According to ML-PBEsol+SOC, Rh2CuAs in Fm-3m has a resistivity at 300 K of 19.8 μΩ cm.
At the ML-PBEsol+SOC level, Ir3PtAl4 in P4/mmm shows a resistivity at 300 K of 10.1 μΩ cm.
According to ML-r2SCAN meta-GGA, Cu1 Ga4 Pd10 Zr1 in P4/mmm has a resistivity at 300 K of 18.4 μΩ cm.
At the ML-r2SCAN meta-GGA level, Hf1 N1 Zr2 in R-3m shows a resistivity at 300 K of 48 μΩ cm.
According to ML-r2SCAN meta-GGA, Au8 Ga1 La1 Sr1 Zn1 in Cmcm has a resistivity at 300 K of 31.6 μΩ cm.
According to ML-r2SCAN meta-GGA, Co3Al2 in I4/mmm has a resistivity at 300 K of 6.8 μΩ cm.
At the ML-r2SCAN meta-GGA level, Ge4 Ta1 in P-1 shows a resistivity at 300 K of 53 μΩ cm.
According to ML-PBEsol+SOC, N4 Nb1 Ti3 in Pm-3m has a resistivity at 300 K of 18.8 μΩ cm.
At the ML-DFT (PBEsol) level, Y2IrAuC in P4/mmm shows a resistivity at 300 K of 16.4 μΩ cm.
According to ML-r2SCAN meta-GGA, Ge15 Se1 Si4 Te6 in R-3m has a resistivity at 300 K of 66 μΩ cm.
According to ML-r2SCAN meta-GGA, TiTaRu2 in P4/mmm has a resistivity at 300 K of 24.0 μΩ cm.
At the ML-PBEsol+SOC level, Mg2 Sc1 in P2/m shows a resistivity at 300 K of 30.5 μΩ cm.
According to ML-r2SCAN meta-GGA, C1 In1 N4 Ti4 in I4/mmm has a resistivity at 300 K of 38.8 μΩ cm.
According to ML-PBEsol+SOC, Ca3 Hf1 in Pmmn has a resistivity at 300 K of 73 μΩ cm.
At the ML-r2SCAN meta-GGA level, Cu11 Ga3 in Amm2 shows a resistivity at 300 K of 6.7 μΩ cm.
At the ML-r2SCAN meta-GGA level, C4 Cd3 Ti7 in R-3m shows a resistivity at 300 K of 23.5 μΩ cm.
At the ML-r2SCAN meta-GGA level, La3 Mg1 Rh2 in P4/mmm shows a resistivity at 300 K of 45.7 μΩ cm.
According to ML-r2SCAN meta-GGA, Cu2 Ga2 Y1 in I4/mmm has a resistivity at 300 K of 13.7 μΩ cm.
At the ML-r2SCAN meta-GGA level, Y5GeS4 in I4/m shows a resistivity at 300 K of 22.0 μΩ cm.
At the ML-PBEsol+SOC level, Ag5 Cu6 Hf1 S5 Te3 in P21/m shows a resistivity at 300 K of 87 μΩ cm.
At the ML-DFT (PBEsol) level, Co6 Ge2 Si1 in Amm2 shows a resistivity at 300 K of 86 μΩ cm.
At the ML-DFT (PBEsol) level, C3 Hf2 Zr1 in P-3m1 shows a resistivity at 300 K of 12.9 μΩ cm.
According to ML-r2SCAN meta-GGA, NbN in Fm-3m has a resistivity at 300 K of 20.8 μΩ cm.
According to ML-PBEsol+SOC, As2 Cu3 P4 S18 in C2/c has a resistivity at 300 K of 145 μΩ cm.
At the ML-PBEsol+SOC level, Re1 Si1 W2 in P42/mmc shows a resistivity at 300 K of 30.9 μΩ cm.
At the ML-r2SCAN meta-GGA level, VPd6Al in P4/mmm shows a resistivity at 300 K of 28.9 μΩ cm.
At the ML-r2SCAN meta-GGA level, Hf5 Si4 in P41212 shows a resistivity at 300 K of 76 μΩ cm.
At the ML-r2SCAN meta-GGA level, Ga1 Ge12 Ir1 Ru8 Y2 in P3m1 shows a resistivity at 300 K of 77 μΩ cm.
At the ML-r2SCAN meta-GGA level, C4 Hf1 Nb1 Ta2 in P2/m shows a resistivity at 300 K of 21.9 μΩ cm.
According to ML-r2SCAN meta-GGA, Al2 Zn1 in Fm-3m has a resistivity at 300 K of 4.7 μΩ cm.
At the ML-r2SCAN meta-GGA level, Ca6 Pt1 Rh1 in P-31c shows a resistivity at 300 K of 29.4 μΩ cm.
At the ML-DFT (PBEsol) level, Ir3 N2 in P-4m2 shows a resistivity at 300 K of 9.8 μΩ cm.